Properties predicted by machine learning for known or invented materials (not calculations)

We ran ML-r2SCAN on TiCoNi12Pt2 (Cmmm) and found that its ρλ figure of merit along the worst transport axis is 12.6 ×10⁻¹⁶ Ω m².
When RbLiPo (P4/nmm) is calculated with ML-r2SCAN + spin-orbit coupling, the spin-orbit-induced spin splitting in the valence band is 0.00 meV.